# Neural-network predictions for real and hypothetical materials (not first-principles results)

[ML-hybrid DFT (HSE06)] Rb3BSb2 (space group C2/c), interstitial Sb (remark: further charges may be stable): trap level Et − Ev (−1/0) = 0.9 eV
[ML-DFT (r2SCAN)] Sc6GaCu3Ru2 intermetallic (space group R3): intraband plasma frequency = 3.1 eV
[ML-r2SCAN+rVV10] C12H14N4S2 (space group P-1): formation enthalpy = 0.0 eV per atom
[ML-r2SCAN+rVV10] C8H8Cl3N3O4Se2 (space group P-1): conduction-band effective mass = 5 m_e
[ML-r2SCAN+rVV10] monolayer ZrS2 on Ir(110): unrelaxed interfacial cleavage energy = 2.4 J/m2
[ML-DFT (r2SCAN)] B12Ca5Mn5O28 (space group P3): bulk modulus B0 = 135 GPa
[ML-DFT (r2SCAN)] amorphous Hf–Si–B (11 at.% Hf, 50 at.% Si and 39 at.% B) (remark: a learned potential made the glass): formation energy = 0.1 eV per atom
[ML-DFT (r2SCAN)] HfNiGa4 intermetallic (space group Cmcm), (130)-oriented surface: surface formation energy = 1.1 J/m2
[ML-r2SCAN with HSE06's shift] amorphous Al66Hf20Zr7Y7 oxide (remark: a learned potential made the glass; this method failed a lab check): estimated Tauc band gap = 5.7 eV
[ML-PBEsol with spin–orbit coupling] SrHg2Nb2 (space group I4/mmm): electron-phonon resistivity at 300 K = 48 μΩ cm
[ML-r2SCAN with HSE06 band edges] strontium calcium sulfide SrCaS2 (space group Fd-3m), Sr_Ca (remark: further charges may be stable): trap level Et − Ev (0/+1) = 0.0 eV
[ML-r2SCAN+rVV10] H28C31Br3NO3 (space group C2221), neutral V_Br, Br-rich: defect formation enthalpy ΔHf = 2.1 eV
[ML-r2SCAN+rVV10 with HSE06 band edges] ScPdSb(110)/rhombohedral BaTiO3(11-20): valence-band edge of ScPdSb above that of BaTiO3 = 3.6 eV
[ML-DFT (r2SCAN)] scandium vanadium silicide Sc3V3Si4 (space group R-3m): intraband plasma frequency = 1.6 eV
[ML-DFT (r2SCAN)] TbMgAl4Pd5 intermetallic (space group C2/m): bulk modulus B0 = 125 GPa
[ML-hybrid DFT (HSE06)] potassium magnesium phosphide K4MgP14 (space group P2/c), C_P (remark: further charges may be stable): trap level Et − Ev (−1/0) = 0.9 eV
[ML-r2SCAN+rVV10] bilayer of ZrSe (remark: this method failed a lab check): reversible work of separation per unit interface area = 0.48 J/m2
[ML-DFT (r2SCAN)] Ta2B2C (space group P63/mmc): electron-phonon resistivity at 300 K = 13 μΩ cm
[ML-DFT (PBEsol)] Ge4Nb3Te4Zr4 (space group P63mc): formation enthalpy = -0.7 eV per atom
[ML-r2SCAN+rVV10] amorphous Fe36Mo23Ti22Si19 oxide (remark: a learned potential made the glass): formation energy = -2.6 eV per atom
[ML-r2SCAN with HSE06 band edges] La3In on InAlP2(110) (remark: this method failed a lab check): Ec − EF at the interface = 0.9 eV
[ML-DFT (r2SCAN)] barium gallium silicide Ba6GaSi2 (space group Immm): G = 11 GPa
[ML-r2SCAN with HSE06 band edges] SrHfSe3 (space group Pnma), Sr vacancy, in the growth that favours it most (remark: further charges may be stable): defect formation energy with EF halfway between the VBM and CBM = 0.8 eV
[ML-r2SCAN with hybrid band edges] amorphous Y0.6Al0.4O1.09N0.27 on InAlAs2 (remark: a learned potential made the glass; this method failed a lab check): conduction band discontinuity (barrier for electrons) = 1.6 eV